Estimates from a network trained on simulations for materials that may not exist.

ordered ZnGe$_{0.5}$Si$_{0.5}$As$_2$ [I$\bar{4}$, #82] was studied in ML-r²SCAN+rVV10 and r²SCAN, where its largest thickness-shear coupling k² equals 0 %. Within ML-DFT (r2SCAN), Y$_2$Pt$_4$InSn$_3$ [P$\bar{4}$m2, #115] is found to have an absorptive part ε$_2$ of the complex permittivity for 633 nm light of 12. Within ML-r²SCAN with spin–orbit coupling, KLuBeF$_6$ [P2$_1$/m, #11] is found to have a valence-band linear Rashba/Dresselhaus spin-splitting coefficient of 0.000 eV Å. Within ML-DFT (r2SCAN), MoOsC [Pnnm, #58] is found to have a lattice vibrational free energy at 600 K of -70 meV atom⁻¹.